At the ML-hybrid DFT (HSE06) level, tetragonal Fe7ScAs2 (P4/mmm, #123) shows a predicted band gap of 0.0 eV. At the ML-hybrid DFT (HSE06) level, K2PoI6 (I4/m) shows a predicted band gap of 2.4 eV.